Machine-learning estimates for real and hypothetical materials (not simulated directly)

ML-r2SCAN+rVV10 gives a-Te$_{0.52}$Se$_{0.29}$Ga$_{0.19}$ (remark: a learned potential made the glass) a formation energy relative to the pure elements of -0.2 eV per atom.